# ML estimates (not calculations)

compound	symmetry	functional	ε2^inter(1 eV)
Ni3CuPt2	P-3m1	ML-r2SCAN	48.1
tetragonal Dy3Ni8P10Si2	#139	ML-r2SCAN	28.8
SrGa2	Imma	ML-r2SCAN	24.9
monoclinic Ba2Hf2InNb2Si3	#5	ML-r2SCAN	23.3